Predictions of a model fitted to DFT for materials that may not exist:

With ML-r²SCAN+rVV10 with HSE06 band edges, we obtain for an As atom occupying a Se lattice site (As_Se) in SnSe2 (stannic selenide) (P-3m1) (optimal growth conditions for forming the defect) (remark: further charges may be stable) an E_form at the VBM (q = -1) of 1.9 eV.
With ML-r²SCAN with HSE06 band edges, we obtain for a H interstitial defect (H_i) in AlPO4 (aluminum orthophosphate) (P3121) (optimal growth conditions for forming the defect) (remark: further charges may be stable) an E_form at the VBM (q = -1) of 7.5 eV.